Neural-network predictions for possibly hypothetical materials (not first-principles results):

With ML-r²SCAN+rVV10, we obtain for Tl4HfS4 (P-1) a stiffness matrix element C11 of 42 GPa.

Calculations on YPd2Cu3 (P6/mmm) with ML-DFT (r2SCAN) yield a Θ_D from the first moment of the phonon DOS of 280 K.

Calculations on Y3NiMn2Ga3 (P-62m) with ML-DFT (r2SCAN) yield an absorptive part of the interband relative permittivity at 2 eV of 18.6.

Calculations on CaC4Ga2 (Cmmm) with ML-DFT (r2SCAN) yield a reflectance at 633 nm of 35.8 %.